YRhB2O6 in No. 7, rhodium antisite on the boron site, growth conditions most conducive to defect formation by ML-r²SCAN with HSE06 band edges (remark: further charges may be stable) -> defect formation energy at mid-gap 2.01 eV
Ge4SeS3 in No. 2, silicon at the germanium position by an ML model of the study of a defect (r²SCAN+rVV10, against HSE06's band edges) (remark: further charges may be stable) -> energy of formation of the defect with the Fermi energy at the gap centre, in the growth limit that favours it 1.43 eV
CdSiAs2 in No. 122, hydrogen in an interstitial position by an ML model of the study of a defect (r²SCAN, against HSE06's band edges) (remark: further charges may be stable) -> energy of formation of the defect with the Fermi energy at the gap centre, in the growth limit that favours it 1.69 eV
In2O3 in Ia-3, Ir on In's site, in the growth that favours it most by ML-r²SCAN with HSE06 band edges (remark: further charges may be stable) -> defect formation energy at mid-gap 0.01 eV
BaBiBTe4 in No. 12, boron vacancy defect, growth conditions most conducive to defect formation by ML-r²SCAN with HSE06 band edges (remark: further charges may be stable) -> defect formation energy at mid-gap 0.75 eV
BaHo2O4 in Pnma, F on O's site, in the growth that favours it most by ML-r²SCAN with HSE06 band edges (remark: further charges may be stable) -> defect formation energy at mid-gap -1.03 eV
BaY2MgO5 in I4/mcm, Mg vacancy, in the growth that favours it most by ML-r²SCAN with HSE06 band edges (remark: further charges may be stable) -> defect formation energy at mid-gap 0.07 eV
CaSnO3 in Pnma, F on O's site, in the growth that favours it most by ML-r²SCAN with HSE06 band edges (remark: further charges may be stable) -> defect formation energy at mid-gap -0.35 eV
Li3Zn2SbO6 in No. 12, silicon at the antimony position, growth conditions most conducive to defect formation by ML-r²SCAN with HSE06 band edges (remark: further charges may be stable) -> defect formation energy at mid-gap 1.68 eV
PbTiO3 in No. 87, cadmium at the lead position, growth conditions most conducive to defect formation by ML-r²SCAN with HSE06 band edges (remark: further charges may be stable) -> defect formation energy at mid-gap 0.65 eV
ZnSnO3 in No. 161, copper in an interstitial position by an ML model of the study of a defect (r²SCAN, against HSE06's band edges) (remark: further charges may be stable) -> energy of formation of the defect with the Fermi energy at the gap centre, in the growth limit that favours it 0.65 eV
ZnSnSe3 in No. 17, interstitial selenium, growth conditions most conducive to defect formation by ML-r²SCAN+rVV10 with HSE06 band edges (remark: further charges may be stable) -> defect formation energy at mid-gap 1.39 eV
Mg2SiCN4 in No. 7, fluorine in an interstitial position by an ML model of the study of a defect (r²SCAN, against HSE06's band edges) (remark: further charges may be stable) -> energy of formation of the defect with the Fermi energy at the gap centre, in the growth limit that favours it 3.01 eV
ZnBe2SeS2 in No. 36, phosphorus at the sulfur position by an ML model of the study of a defect (r²SCAN+rVV10, against HSE06's band edges, with one trapped carrier's self-interaction removed) (remark: further charges may be stable) -> energy of formation of the defect with the Fermi energy at the gap centre, in the growth limit that favours it 0.25 eV
Cd7BeTe8 in F-43m, Li on Cd's site by an ML model of the study of a defect (r²SCAN+rVV10, against HSE06's band edges, with one trapped carrier's self-interaction removed) (remark: further charges may be stable) -> energy of formation of the defect with the Fermi energy at the gap centre, in the growth limit that favours it 0.04 eV
MgCdGe2As4 in I-4, interstitial Cl by an ML model of the study of a defect (r²SCAN+rVV10, against HSE06's band edges) (remark: further charges may be stable) -> energy of formation of the defect with the Fermi energy at the gap centre, in the growth limit that favours it 3.03 eV
Al2Se3 in Cc, F on Se's site, in the growth that favours it most by ML-r²SCAN with HSE06 band edges (remark: further charges may be stable) -> defect formation energy at mid-gap 1.24 eV
Ga7FeAs8 in C2/c, Ag on Fe's site by an ML model of the study of a defect (r²SCAN, against HSE06's band edges) (remark: further charges may be stable) -> energy of formation of the defect with the Fermi energy at the gap centre, in the growth limit that favours it 0.68 eV
K2ZrSi3O9 in No. 176, phosphorus at the silicon position, growth conditions most conducive to defect formation by ML-r²SCAN with HSE06 band edges (remark: further charges may be stable) -> defect formation energy at mid-gap -0.22 eV
MgInPTe in P21212, In vacancy, in the growth that favours it most by ML-r²SCAN+rVV10 with HSE06 band edges (remark: further charges may be stable) -> defect formation energy at mid-gap 2.88 eV
Nd2Ti3O9 in No. 176, silver in an interstitial position, growth conditions most conducive to defect formation by ML-r²SCAN with HSE06 band edges (remark: further charges may be stable) -> defect formation energy at mid-gap 1.04 eV
Al7BN8 in No. 8, nitrogen vacancy defect, growth conditions most conducive to defect formation by ML-r²SCAN with HSE06 band edges (remark: further charges may be stable) -> defect formation energy at mid-gap 1.00 eV
polar orthorhombic ZrO2, cobalt at the zirconium position, growth conditions most conducive to defect formation by ML-r²SCAN with HSE06 band edges (remark: further charges may be stable) -> defect formation energy at mid-gap 0.98 eV
Cu2MgGeTe4 in No. 121, nitrogen at the tellurium position, growth conditions most conducive to defect formation by ML-r²SCAN+rVV10 with HSE06 band edges (remark: further charges may be stable) -> defect formation energy at mid-gap 2.41 eV
SrGa2O4 in No. 62, oxygen vacancy defect, growth conditions most conducive to defect formation by ML-r²SCAN with HSE06 band edges (remark: further charges may be stable) -> defect formation energy at mid-gap 0.06 eV
CdZnTe2 in No. 122, aluminum at the zinc position by an ML model of the study of a defect (r²SCAN, against HSE06's band edges) (remark: further charges may be stable) -> energy of formation of the defect with the Fermi energy at the gap centre, in the growth limit that favours it -0.01 eV
AgCuInBiTe4 in No. 1, selenium at the bismuth position, growth conditions most conducive to defect formation by ML-r²SCAN+rVV10 with HSE06 band edges (remark: further charges may be stable) -> defect formation energy at mid-gap 1.21 eV
HgZn3S4 in No. 215, nitrogen at the sulfur position, growth conditions most conducive to defect formation by ML-r²SCAN with HSE06 band edges (remark: further charges may be stable) -> defect formation energy at mid-gap 3.33 eV
HgMg7Te8 in No. 216, interstitial magnesium, growth conditions most conducive to defect formation by ML-r²SCAN+rVV10 with HSE06 band edges (remark: further charges may be stable) -> defect formation energy at mid-gap 1.42 eV
Ag2CdGeSe4 in I-42m, Co on Ge's site, in the growth that favours it most by ML-r²SCAN+rVV10 with HSE06 band edges (remark: further charges may be stable) -> defect formation energy at mid-gap 1.32 eV
olivine-type Mg2SnSe4, lithium at the magnesium position, growth conditions most conducive to defect formation by ML-r²SCAN with HSE06 band edges (remark: further charges may be stable) -> defect formation energy at mid-gap 0.27 eV
Sc2GeTe4 in No. 12, manganese at the scandium position, growth conditions most conducive to defect formation by ML-r²SCAN+rVV10 with HSE06 band edges (remark: further charges may be stable) -> defect formation energy at mid-gap -0.08 eV